Source of all values: a machine-learned model estimating the named method's output, not calculations or measurements. Some random noise has been added.

The ML-predicted HSE06 pair binding energy for Ni substituting for Ti paired with a single Na interstitial at nearest-neighbour distance in TiO2 (P42/mnm) (remark: all defects neutral) is 3.3 eV.
Question: For Sc(0001) on sinoite-type Si2N2O(110) with N impurities at 1.3e15 cm⁻² where the two meet (remark: not checked against measurements), what is the relaxed separation work in ML-predicted r2SCAN? Answer: about 1.8 J/m².
With ML-predicted HSE06, the binding energy (cost of moving the two defects far apart, all species neutral) for an extra Ta atom between lattice sites paired with P occupying one Al site at nearest-neighbour distance in α-Al2O3 is 3.4 eV.
Entry for RuAl(110) on WC-ended W2C(110) (ζ-Fe2N structure) with an amount of C equivalent to 3/4 ML between them (remark: not checked against measurements): ML-predicted r2SCAN relaxed film-substrate work of separation = 3.2 J/m2.
In the ML-predicted HSE06 description of a single B atom replacing Si and Br at a site normally held by Si on neighbouring sites in SiGe (F-43m) (remark: all defects neutral), the defect-defect binding energy is 1.4 eV.
Note on the H-on-O substitution and Ni at an interstitial site side by side in bixbyite In2O3: binding energy (separated minus paired, all defects neutral) with ML-predicted HSE06 is 1.42 eV.
When a single Ag interstitial sitting between the TiPt8 film and the Si(110) surface (remark: an idealized interface) is treated with ML-predicted r2SCAN, the segregation energy is about -1.96 eV.
For NiAl(110) on Ti-ended aluminium diboride-type TiB2(0001) with O at a dose of 5.7e14 cm^-2 where the two meet (remark: this method has passed no lab check, and failed one on pairs that react), the separation energy per unit area (after relaxation, impurity kept on the side that minimizes the energy) at the ML-predicted r2SCAN+rVV10 level of theory is 1.9 J/m2.
ML-predicted HSE06 predicts the pair binding energy (neutral charge states, negative if unbound) for the Na_i defect and B on the Ti sublattice in adjacent positions in the tetragonal SrTiO3 lattice to be 4.1 eV.
Estimated complex binding energy (sum of the two neutral formation energies minus that of the neutral pair) for the nearest-neighbour configuration of the Ru_La substitutional defect and the V_Al defect in LaAlO3 (R-3c) (ML-predicted HSE06): 0.5 eV.
[ML-predicted HSE06] The neutral-pair binding energy for one W atom in place of a host Ge atom and substitutional W side by side in Ge (Fd-3m) is about 1.3 eV.
